Machine-learning estimates, not calculations

{"formula": "cubic indium monophosphide", "sg": "F-43m", "case": "cadmium-iron pair (CdIn–FeIn)", "xc": "estimated DFT-HSE06", "remark": "shallow levels aren't counted", "E(−/2−) - E_VBM [eV]": 1.06}
{"formula": "monoclinic hafnium zirconate", "sg": "Pc", "case": "beryllium-phosphorus pair (BeZr–PZr), atomically ordered alloy", "xc": "ML-estimated DFT-HSE06", "binding energy of the complex for Be_Zr[+] + P_Zr[2+] -> (Be_Zr-P_Zr)[3+] (positive if bound) [eV]": 0.78}
{"formula": "bixbyite scandium sesquioxide", "case": "fluorine-nitrogen pair (F_i–N_i)", "xc": "ML-estimated DFT-HSE06", "binding energy of the complex for neutral defects (positive if bound) [eV]": 2.39}
{"formula": "zinc-blende SiGe", "sg": "F-43m", "case": "Nb on Si's site next to interstitial Si, an ordered alloy", "xc": "ML-DFT-HSE06", "remark": "shallow levels aren't counted", "E(+/0) - E_VBM [eV]": 0.71}
{"formula": "HfO2", "sg": "Pca21", "case": "Mn on Hf's site next to a vacancy of Hf", "xc": "estimated DFT-HSE06", "binding energy of the complex for Mn_Hf[−] + V_Hf[2−] -> (Mn_Hf-V_Hf)[3−] (positive if bound) [eV]": 0.74}
{"formula": "rutile titanium(IV) oxide", "sg": "P4_2/mnm", "case": "interstitial antimony (Sb_i) diffusion, charge state +3", "xc": "estimated DFT-HSE06", "migration barrier [eV]": 1.57}
{"formula": "cubic gallium(III) antimonide", "case": "scandium-tellurium pair (ScGa–TeSb)", "xc": "ML-predicted DFT-HSE06", "binding energy of the complex for Sc_Ga[0] + Te_Sb[+] -> (Sc_Ga-Te_Sb)[+] (positive if bound) [eV]": 0.19}
{"formula": "α-quartz silicon(IV) oxide", "sg": "P3_221", "case": "hydrogen-lithium pair (H_i–Li_i)", "xc": "ML-predicted DFT-HSE06", "binding energy of the complex for neutral defects (positive if bound) [eV]": 4.66}
{"formula": "beta-gallium sesquioxide", "sg": "C2/m", "case": "sulfur-fluorine pair (S_O–F_i)", "xc": "ML-estimated DFT-HSE06", "remark": "shallow levels aren't counted", "E(+/−) - E_VBM [eV]": 2.38}
{"formula": "BN", "sg": "F-43m", "case": "K on B's site next to Mg on B's site", "xc": "surrogate DFT-HSE06", "remark": "shallow levels aren't counted", "E(2+/+) - E_VBM [eV]": 0.13}
{"formula": "2H-tungsten(IV) selenide", "case": "fluorine-phosphorus pair (FSe–PSe)", "xc": "estimated DFT-HSE06", "binding energy of the complex for neutral defects (positive if bound) [eV]": 1.29}
{"formula": "orthorhombic disilicon dinitride oxide", "sg": "Cmc2_1", "case": "iron-nitrogen pair (FeSi–NO)", "xc": "ML-predicted DFT-HSE06", "binding energy of the complex for EF at the CBM (positive if bound) [eV]": -1.56}
{"formula": "diamond-cubic carbon", "sg": "Fd-3m", "case": "carbon-vacancy-assisted migration of carbon-site barium, charge state -4", "xc": "ML-estimated DFT-r2SCAN", "migration barrier [eV]": 8.06}
{"formula": "wurtzite aluminium nitride", "case": "boron-chromium pair (B_Al–Cr_i)", "xc": "ML-predicted DFT-HSE06", "binding energy of the complex for B_Al[0] + Cr_i[2+] -> (B_Al-Cr_i)[2+] (positive if bound) [eV]": 1.28}
{"formula": "4H-SiC", "sg": "P63mc", "case": "P on C's site next to vanadium (V, which isn't a vacancy) on C's site", "xc": "ML-DFT-HSE06", "remark": "shallow levels aren't counted", "E(+/0) - E_VBM [eV]": 2.29}
{"formula": "tetragonal hafnium(IV) silicate", "sg": "I4_1/amd", "case": "arsenic-carbon pair (AsO–CHf)", "xc": "ML-predicted DFT-HSE06", "remark": "shallow levels aren't counted", "E(−/3−) - E_VBM [eV]": 5.28}
{"formula": "θ-aluminum(III) oxide", "sg": "C2/m", "case": "phosphorus-rhenium pair (PAl–ReAl)", "xc": "surrogate DFT-HSE06", "remark": "shallow levels aren't counted", "E(3+/2+) - E_VBM [eV]": 2.93}
{"formula": "diamond-cubic germanium", "sg": "Fd-3m", "case": "carbon-titanium pair (CGe–TiGe)", "xc": "ML-estimated DFT-HSE06", "binding energy of the complex for C_Ge[0] + Ti_Ge[0] -> (C_Ge-Ti_Ge)[0] (positive if bound) [eV]": 0.35}
{"formula": "zinc blende aluminium arsenide", "sg": "F-43m", "case": "interstitial argon (Ar_i) diffusion, charge state 0", "xc": "ML-DFT-r2SCAN", "migration barrier [eV]": 1.18}
{"formula": "wurtzite zinc monoxide", "sg": "P6_3mc", "case": "hafnium-silicon pair (HfZn–SiZn)", "xc": "estimated DFT-HSE06", "binding energy of the complex for neutral defects (positive if bound) [eV]": -1.28}
{"formula": "tetragonal zirconium(IV) oxide", "sg": "P4_2/nmc", "case": "oxygen-vacancy-assisted migration of oxygen-site iodine, charge state +1", "xc": "estimated DFT-r2SCAN", "migration barrier [eV]": 3.68}
{"formula": "beta-Si3N4", "sg": "P63/m", "case": "Fe on Si's site next to P on Si's site", "xc": "ML-DFT-HSE06", "binding energy of the complex for Fe_Si[2−] + P_Si[−] -> (Fe_Si-P_Si)[3−] (positive if bound) [eV]": -0.21}
{"formula": "alpha-quartz germanium(IV) oxide", "case": "nitrogen-manganese pair (N_O–Mn_i)", "xc": "ML-DFT-HSE06", "remark": "shallow levels aren't counted", "E_CBM - E(2+/+) [eV]": 3.75}
{"formula": "hexagonal gallium mononitride", "case": "strontium-beryllium pair (Sr_Ga–Be_i)", "xc": "ML-predicted DFT-HSE06", "binding energy of the complex for Sr_Ga[−] + Be_i[2+] -> (Sr_Ga-Be_i)[+] (positive if bound) [eV]": 1.54}